Machine-learning estimates for possibly hypothetical materials:

crystal & symmetry & functional & highest longitudinal phonon frequency at gamma [cm-1] \\
\hline
CaSrY₂O₅ & R-3c, rhombohedral & ML-r²SCAN+U & 638 \\
Mg$_3$Co$_2$RuO$_9$ & Cm & ML-r²SCAN+U & 751 \\
Cu$_2$ZnSiO$_5$ & C2/m & ML-r²SCAN+U & 1046 \\
Sc$_2$AgAsO$_6$ & R3 & ML-r²SCAN+U & 724 \\